# Predictions of a model fitted to DFT for known or invented materials

BiRhO$_3$ (Cm) by ML-DFT-r2SCAN -> predicted E$_{gap}$ 0.53 eV